compound; space group; case; method; remark; result
Ba4W3S7; Fm-3m, cubic; (110) face; ML-r2SCAN; -; adsorption energy of CH3 by r2SCAN 0.54 eV
RaFeCl4; I41/amd, tetragonal; -; ML-HSE06; -; estimated band gap 3.96 eV
NaSb0.5Ta0.5O3/KNbO3 interface, pseudomorphic on LSAT(001); -; -; an ML model of a dielectric-dependent hybrid+SOC; this method failed a lab check; electron barrier from the first layer into the second -1.94 eV
C15H16N4O; P-1, triclinic; -; ML-r2SCAN+rVV10; -; mean electron effective mass 6.5 m_e
KMgRhF6; Imma; at 300 K; ML-r2SCAN; -; isotopically pure lattice thermal conductivity 1.56 W/(m K)
a-(SiO2)0.864(Al2O3)0.097(Y2O3)0.04; -; -; an ML model of a learned potential; -; density 2.44 g/cm³
C8H17B10NO; P21, monoclinic; missing nitrogen atom (V_N); ML-r2SCAN with HSE06 band edges; further charges may be stable; transition level above valence band (0/-1) 3.95 eV
PdPtAgGa; P4mm; -; ML-r2SCAN; -; formation energy -0.45 eV/atom